# ML estimates for known or invented materials (not calculations)

We ran ML-r²SCAN+U+rVV10 on C14H30CrN2O16 (P-1) and found that its mass per unit volume is 1.67 g cm⁻³.
When rhombohedral LuN₃Th₂Ti₃ (R3̄m) is calculated with ML-r²SCAN, the density of states at the Fermi energy is 0.64 per eV per atom.
When Mg2Hf4Zr (Cmmm) is calculated with ML-r²SCAN, the sound velocity vT (shear mode) is 2.08 km/s.
When substitutional B on the C site (B_C) in rhombohedral Al₄C₃ (R3̄m) (defect formation energy minimized over growth conditions) is calculated with ML-r²SCAN with HSE06 band edges (remark: further charges may be stable), the energy of formation for net charge +1 with the electron chemical potential at the VBM is 1.11 eV.
When LaTa3Bi2O12 (Cc) is calculated with ML-r²SCAN+U, the maximum phonon gap width Δω_max is 26 cm⁻¹.
When orthorhombic BaNi₂Zr (Pmma) is calculated with ML-r²SCAN, the energy change from FM to the most stable non-FM ordering is -1 meV per magnetic atom.
When monoclinic AsGeInS (P2₁) is calculated with ML-r²SCAN+rVV10 shifted to the HSE06 gap, the coefficient of direct absorption for 589 nm light is 8.4 per μm.
When monoclinic Ba₅O₂₁Si₈ (Cc) is calculated with ML-r²SCAN, the strongest infrared line wavenumber is 982 cm⁻¹.
When trigonal ordered Zn₀.₈Cd₀.₂Se (P3̄1c) is calculated with ML-r²SCAN, the maximum phonon frequency is 248 cm⁻¹.
When Ge15H13FO5 (P1) is calculated with ML-r²SCAN+rVV10, the splitting between the lowest and second-lowest conduction bands is 0.16 eV.
When KSmS₂(101̄4) (R3̄m) grown on magnesium oxide (100) (Fm3̄m) is calculated with ML-r²SCAN+rVV10, the shortest interatomic distance across the interface is 2.54 Å.
We ran ML-r²SCAN+rVV10 and r²SCAN on hexagonal BrLaTe (P6₃mc) and found that its averaged LO-phonon energy ELO is 19.0 meV.
We ran ML-r²SCAN on Cs2Sr(SeO3)2 (P21) (at 300 K) and found that its 100 × τ_4ph⁻¹/τ_total⁻¹ for heat-carrying modes is 23.2.
We ran ML-r²SCAN on tetragonal CRuV₂Zn (P4/mmm) and found that its bulk modulus (K) is 218 GPa.
When La2BaRh4Sb3 (P-4m2) is calculated with ML-r²SCAN, the ε″ (interband, 1 eV) is 23.5.
We ran ML-r²SCAN on SrZn2Ga5 (Immm) and found that its elastic constant C33 is 102 GPa.
When Se17H12ClNO2 (P-1) is calculated with ML-r²SCAN+rVV10, the splitting between the lowest and second-lowest conduction bands is 0.05 eV.
When tetragonal Au₄Cu₃Hf₃In₅Pd₃Sr₄ (P4mm) is calculated with ML-r²SCAN, the estimated electronic band gap Eg with SOC included is 0.00 eV.
We ran ML-r²SCAN on hexagonal OsSc₃SiSnY₃ (P6̄) and found that its reflectance at 450 nm is 46.2 %.
When Pm-3m NiAl(110) on P4/mbm Ta3B2(111) is calculated with ML-r²SCAN+rVV10, the ΔΦ (NiAl relative to Ta₃B₂) is 0.44 eV.
We ran ML-r²SCAN+rVV10 shifted to the HSE06 gap on triclinic B₄H₁₈LaMg (P1) and found that its threshold energy for direct absorption of 1 per micrometer is 5.51 eV.
We ran ML-r²SCAN on trigonal CaF₉K₃Zn₂ (P3̄m1) and found that its elastic modulus is 84 GPa.
We ran ML-r²SCAN+U+rVV10 on Zn2OBr4 (C2/m) and found that its net magnetic moment μ is 0.000 Bohr magnetons per atom.
We ran ML-r²SCAN+rVV10 shifted to the HSE06 gap on tetragonal Cl₅HgRb₃ (I4/mcm) and found that its birefringence value (Δn) at λ = 589 nm is 0.0194.
We ran ML-r²SCAN shifted to the HSE06 gap on monoclinic Ag₁₆Cd₈O₃S₂₁Si₈Te₈ (Cm) and found that its index of refraction n for 589 nm light is 2.74.
When orthorhombic LaLiO₂ (Pna2₁) is calculated with ML-r²SCAN, the elastic constant C11 is 148 GPa.
When orthorhombic BaO₇P₂Pt (Pnma) is calculated with ML-r²SCAN shifted to the HSE06 gap, the index of refraction for c-polarized light (589 nm) is 1.80.
When orthorhombic C₁₁H₁₀Cl₂As₄OTm (Fdd2) is calculated with ML-r²SCAN+rVV10 shifted to the HSE06 gap, the threshold energy for direct absorption of 10 per micrometer is 3.00 eV.
When monoclinic OS₃Se₂Sn₆ (C2/m) is calculated with ML-r²SCAN, the elastic constant C12 is 22 GPa.
When rhombohedral FLa₁₀Rh₂RuSn₂ (R3̄m) is calculated with ML-r²SCAN, the plasma frequency along the direction where it is lowest is 1.94 eV.
When orthorhombic CaH₄N₁₂P₆ (Cmce) is calculated with ML-r²SCAN, the strongest infrared line wavenumber is 1283 cm⁻¹.
When Sc5SbS4 (Immm) is calculated with ML-r²SCAN+rVV10, the spin-orbit-corrected cohesive energy E_coh is 5.45 eV atom⁻¹.